None of the values below was calculated or measured; each is a machine-learned estimate of what the named method would yield. Some random noise has been added.

Checked the estimated r2SCAN solute segregation energy (energy with the dopant at its preferred interface site less that with it in the semiconductor) for interstitial Zn at the plane of contact between Zn and Ge(001) (remark: an idealized interface) and got -2.0 eV.
In this work, the interface segregation energy for the Ca5Ge3/Si(001) interface with In on the Si sublattice (remark: an idealized interface) at the estimated r2SCAN level is about -1.5 eV.
What does estimated r2SCAN give for the segregation energy (dopant energy at the best interface site minus that inside the semiconductor) of substitutional N on the Si site at the interface that Si(001) forms with RhGe (MnP type) (remark: an idealized interface)? about -2.4 eV.
According to estimated r2SCAN, the segregation energy per atom (most stable interface position minus a position inside the semiconductor) for interstitial Ni at the interface between Al and Si(111) (remark: an idealized interface) equals -1.79 eV.
The estimated r2SCAN number for the interface segregation energy (referenced to the dopant inside the semiconductor, negative if the best interface site attracts it) of an extra Hf atom between lattice sites at the boundary between Ge(111) and a film of Pd2Ge (Fe2P type) (remark: an idealized interface) is -3.6 eV.
Within estimated r2SCAN, the segregation energy for Zr5Ge3 on Si(001) with an extra Ru atom between lattice sites at the interface (remark: an idealized interface) comes to -2.89 eV.
When Te substituting for Si at the interface that Si(110) forms with Sr5Ge3 (relaxed from COD 8101451) (remark: an idealized interface) is treated with estimated r2SCAN, the energy of segregation (dopant at the optimal interface site minus dopant in the semiconductor) is -2.79 eV.
Entry for substitutional Sn on the Si site located at the Si(110)/Pt boundary (remark: an idealized interface): estimated r2SCAN segregation energy (best interface site versus semiconductor bulk, negative values favour pile-up) = about -0.9 eV.
Estimated interfacial dopant segregation energy for the NbCr2/Si(111) heterointerface hosting an extra Na atom between lattice sites (remark: an idealized interface) (estimated r2SCAN): -2.1 eV.
With estimated r2SCAN, the interfacial dopant segregation energy for an extra Hf atom between lattice sites at the junction of amorphous Al0.6Hf0.4O1.7 and SiGe(001) (remark: an idealized interface; a learned potential made the glass) is -3.8 eV.
The predicted segregation energy (final minus initial energy as the dopant leaves the semiconductor interior for the best interface site) for interstitial Nb at the interface of ScGe (CrB type) on SiGe(001) (remark: an idealized interface), using estimated r2SCAN, is about -1.3 eV.
The estimated r2SCAN prediction for the energy of segregation (dopant at the optimal interface site minus dopant in the semiconductor) of an interstitial Pd atom where WNi4 (relaxed from COD 1523560) meets Ge(111) (remark: an idealized interface) is -1.6 eV.
If you need the solute segregation energy (energy with the dopant at its preferred interface site less that with it in the semiconductor) for one S atom in an interstitial position at the interface of HfH2 on Si(001) (remark: an idealized interface), estimated r2SCAN gives -2.0 eV.
For Y2C on Si(001) with Nb at an interstitial site at the interface (remark: an idealized interface), the segregation energy (best interface site versus semiconductor bulk, negative values favour pile-up) at the estimated r2SCAN level of theory is -2.2 eV.
Estimated dopant segregation energy (positive if the dopant prefers the semiconductor interior to every interface site) for the NbGe2 (CrSi2 type)/Si(111) heterointerface hosting an extra Cu atom between lattice sites (remark: an idealized interface) (estimated r2SCAN): about -1.5 eV.
For the In_Si substitutional defect at the buried interface of Ti3Rh5-covered Si(110) (remark: an idealized interface), the solute segregation energy (energy with the dopant at its preferred interface site less that with it in the semiconductor) expected from estimated r2SCAN is -1.7 eV.
For the segregation energy (minimum dopant energy over interface sites minus its energy within the semiconductor) for one N atom in place of a host Si atom at the interface of V3Ge on Si(111) (remark: an idealized interface), the estimated r2SCAN value is -3.47 eV.
The estimated r2SCAN number for the interfacial dopant segregation energy of the Ag_i defect at the interface of Si(001) with an overlayer of TiIr (remark: an idealized interface) is about -3.04 eV.
